Rough figures, taken from calculations and perturbed at random

At the approximate HSE06 level, the Si_B-Si_B pair in h-BN shows a +1/0 ionization level above the VBM of 3.02 eV.
At the approximate HSE06 level, W occupying one Hf site next to Sn on the Hf sublattice in monoclinic HfO2 shows a ε(-2/-3) referenced to the valence band edge of 5.45 eV.
According to approximate HSE06, the C_N-O_i complex in β-Si3N4 has a transition level above valence band (+1/0) of 0.96 eV.
According to approximate HSE06, a complex of beryllium in place of one gallium atom and carbon substituting for oxygen in beta-Ga2O3 (space group C2/m) has a -1/-2 level relative to the VBM of 3.48 eV.
According to approximate HSE06, N on the O sublattice with the N_O substitutional defect as its nearest neighbour in alpha-quartz SiO2 (space group P3221) (remark: the host may rearrange around N_O–N_O(0); N_O–N_O(0) may not be converged) has a thermodynamic charge transition level (+1/0) from the valence band of 1.95 eV.
At the approximate HSE06 level, the first-neighbour pair formed by a single N atom replacing O and Sr occupying one Hf site in HfZrO4 (space group Pc) (an ordered alloy) shows a 0/-1 ionization level above the VBM of 2.04 eV.
At the approximate HSE06 level, Sc substituting for Ce in ceria (CeO2) (space group Fm-3m) (remark: the host may rearrange around Sc_Ce(+1); the host may rearrange around Sc_Ce(+2)) shows a E(+2/+1) − E_VBM of 0.69 eV.
According to approximate HSE06, Si on Al's site next to Si on Al's site in zinc-blende AlAs has a +2/0 charge-state transition energy above the VBM of 1.61 eV.
At the approximate HSE06 level, phosphorus replacing a silicon atom beside chlorine on the carbon site in 4H-SiC shows a position of the +2/+1 level above the VBM of 2.09 eV.
According to approximate HSE06, a vacant O site in hexagonal La2O3 (space group P-3m1) has a ε(+1/0) referenced to the valence band edge of 3.79 eV.
At the approximate HSE06 level, the C_N-In_Ga pair in wurtzite GaN shows a thermodynamic +3/0 level above the valence band of 0.43 eV.
According to approximate HSE06, Y on the Al site in alpha-Al2O3 has a transition level above valence band (+1/0) of 0.81 eV.
According to approximate HSE06, one N atom in place of a host O atom and the N-on-O substitution side by side in rutile SnO2 (space group P42/mnm) has a +2/0 ionization level above the VBM of 2.45 eV.
According to approximate HSE06, a nearest-neighbor pair of Ti on the Zr site and substitutional Mg on the Zr sublattice in monoclinic ZrO2 (remark: the host may rearrange around Mg_Zr–Ti_Zr(+2); the host may rearrange around Mg_Zr–Ti_Zr(+1)) has a location of ε(+2/+1) above the valence band edge of 0.27 eV.
At the approximate HSE06 level, substitutional Al on the Y sublattice in cubic Y2O3 (space group Ia-3) shows a (0/-1) level measured from the valence band maximum of 5.17 eV.
According to approximate HSE06, interstitial H and substitutional As on the Ge site side by side in rutile GeO2 has a ε(+2/0) referenced to the valence band edge of 3.09 eV.